Read every value below as a machine-learned estimate of what the stated method would give, not as a calculation or measurement. Some random noise has been added.

The surrogate r2SCAN value of the energy of segregation (dopant at the optimal interface site minus dopant in the semiconductor) for the Nb_i defect placed at the Co-on-SiGe(110) interface (remark: an idealized interface) is -1.9 eV.
Turning to a film of Ir(111) on Ru-terminated RuSi(111) (caesium chloride type) with chlorine at a coverage of 0.14 ML at the interface (remark: not checked against measurements), the surrogate r2SCAN relaxed work of separation (impurity left on the energetically preferred surface) amounts to about 1.7 J/m².
Surrogate HSE06 puts the association energy (neutral pair from neutral constituents, positive = bound) for the fluorine–manganese complex (FO–MnHf) in ordered Hf₀.₅Zr₀.₅O₂ (#7, an ordered alloy) at 4.46 eV.
The value we adopt for the surrogate r²SCAN+rVV10 work of separation (relaxed separated slabs minus the joined interface, per unit area, with the impurity on its preferred side) of the Ag(111)/MoO$_2$(010) (tugarinovite type) junction incorporating phosphorus at 6.5 atoms per nm² (remark: this method has passed no lab check, and failed one on pairs that react) is 0.8 J/m².
The dopant segregation energy (positive if the dopant prefers the semiconductor interior to every interface site) obtained with surrogate r2SCAN for chlorine at an interstitial site in the interfacial region of Lu/Si(111) (remark: an idealized interface) is -5.4 eV.
